Machine-learning estimates, not calculations

ML-estimated HSE06 run on beta-Si3N4 in P63/m, Mg on Si's site next to Sn on Si's site finished: Eb (energy released on pairing) for (Mg_Si-Sn_Si) (q = -1) formed from Mg_Si (q = -1) + Sn_Si (q = 0) = 0.04 eV
estimated HSE06 run on BAs in F-43m, Br migration by the interstitial mechanism, zinc-blende, charge -1 finished: migration barrier = 1.36 eV
estimated r2SCAN run on hexagonal La2O3 in P-3m1, trigonal, interstitial cadmium (Cd_i) diffusion, net charge 0 finished: migration barrier = 0.8 eV
ML-estimated HSE06 run on 4H-SiC in P63mc, O on Si's site next to Ti on Si's site (remark: shallow levels aren't counted) finished: E(-/2-) - E_VBM = 2.86 eV
surrogate r2SCAN run on CaF2 in Fm-3m, Si migration by the interstitial mechanism, fluorite-type, charge +4 finished: migration barrier = 2.33 eV
estimated HSE06 run on diamond (C), nearest-neighbor Va_C–Co_i pair (remark: shallow levels aren't counted) finished: E(0/-) - E_VBM = 2.47 eV
ML-predicted HSE06 run on zinc blende CdTe, nearest-neighbor N_Te–Li_i pair finished: Eb (energy released on pairing) for neutral defects = 1.99 eV
ML-HSE06 run on bixbyite Sc2O3, nearest-neighbor Zr_Sc–H_i pair finished: Eb (energy released on pairing) for (Zr_Sc-H_i) (q = 0) formed from Zr_Sc (q = +1) + H_i (q = -1) = 0.56 eV
surrogate HSE06 run on zircon (ZrSiO4), nearest-neighbor Cl_i–Mn_i pair finished: Eb (energy released on pairing) for (Cl_i-Mn_i) (q = 0) formed from Cl_i (q = -1) + Mn_i (q = +1) = 1.26 eV
ML-predicted HSE06 run on cubic GaAs, nearest-neighbor Sn_Ga–Li_i pair finished: Eb (energy released on pairing) for (Sn_Ga-Li_i) (q = +2) formed from Sn_Ga (q = +1) + Li_i (q = +1) = -0.32 eV
estimated HSE06 run on alpha-Al2O3 in R-3c, rhombohedral, nearest-neighbor W_Al–Mn_i pair finished: Eb (energy released on pairing) for (W_Al-Mn_i) (q = -3) formed from W_Al (q = -2) + Mn_i (q = -1) = 1.43 eV
estimated HSE06 run on wurtzite GaN, nearest-neighbor Cd_Ga–Si_N pair (remark: shallow levels aren't counted) finished: E(4+/2+) - E_VBM = 1.08 eV